# A fitted model's guesses for materials that may not exist

ML-r2SCAN meta-GGA gives La₃PdSr₅ (#189) a bulk modulus of 19.3 GPa.